Estimated by a model fitted to DFT

ML-predicted r²SCAN+rVV10 gives the WN (0001) [P6̄m2]/Ni₃P (110) [I4̄] interface a work per unit area to separate the interface into two free surfaces of 4.34 J m⁻².
ML-predicted r²SCAN+rVV10 gives the YSi (001) [Cmcm]/Hf₂Ge (101) [I4/mcm] interface a work per unit area to separate the interface into two free surfaces of 2.37 J m⁻².
ML-predicted r²SCAN+rVV10 gives a Be (0001)/MgSiN₂ (100) stack (remark: this method failed its lab check) a reversible work per unit area to separate the interface into two free surfaces of 1.71 J m⁻².
ML-predicted r²SCAN+rVV10 gives the HfSi₂ (001) [Cmcm]/HfZrO₄ (001) [P1̄] [baddeleyite (001)] interface (remark: this method failed a lab check: work of separation) a work per unit area to separate the interface into two free surfaces of 1.7 J m⁻².
ML-predicted r²SCAN+rVV10 gives Pnma Fe3C(110) on Pm-3m RuAl(110) a work per unit area to separate the interface into two free surfaces of 3.86 J m⁻².
ML-predicted r²SCAN+rVV10 gives the Pt₆Si₅ (001) [P2₁/m]/Cu (100) [Fm3̄m] interface a work per unit area to separate the interface into two free surfaces of 3.25 J m⁻².
ML-predicted r²SCAN+rVV10 gives the CdSe (110) [F4̄3m]/RbLuSe₂ (0001) [R3̄m] interface a work per unit area to separate the interface into two free surfaces of 0.26 J m⁻².
ML-predicted r²SCAN+rVV10 predicts that P4/nmm BaHCl(001) on I41/a SrAu2O4(112) has a work per unit area to separate the interface into two free surfaces of 0.62 J m⁻².
ML-predicted r²SCAN+rVV10 gives R-3m Bi2Se3(0001) on R-3m NiBr2(0001) a work per unit area to separate the interface into two free surfaces of 0.2 J m⁻².
ML-predicted r²SCAN+rVV10 predicts that I4/mmm Y2BiO2(101) on P63/mmc InSe(0001) (remark: this method failed a lab check: work of separation) has a work per unit area to separate the interface into two free surfaces of 0.56 J m⁻².
ML-predicted r²SCAN+rVV10 predicts that the Ni₃C (011̄2) [R3̄c]/BaAg₅ (0001) [P6/mmm] interface has a work per unit area to separate the interface into two free surfaces of 2.59 J m⁻².
ML-predicted r²SCAN+rVV10 gives the FePt (001) [P4/mmm]/TaSb₂ (201̄) [C2/m] interface a work per unit area to separate the interface into two free surfaces of 3.13 J m⁻².